These calculated values have been blurred a little, so none is exact

Formula; Space group; System; Theory; Remark; Result
monoclinic ZrO2; P21/c; Mg at a site normally held by Zr directly beside the Si_Zr substitutional defect; approximate HSE06; some electrons of Mg_Zr–Si_Zr(-3) may be the host's own; ε(-2/-3) − E_V 4.67 eV
monoclinic HfO2; P21/c; nearest-neighbor pair of a Li atom at an interstitial site and C at an O site; approximate HSE06; -; position of the 0/-1 level above the VBM 2.99 eV
4H-SiC; -; Al on Si's site next to interstitial O; approximate HSE06; -; position of the -1/-3 level above the VBM 3.06 eV
crystalline InGaZnO4, with Ga and Zn ordered in rows; -; W occupying one In site in the first coordination shell of one Hf atom in place of a host In atom; approximate HSE06; -; thermodynamic +3/+2 level above the valence band 2.92 eV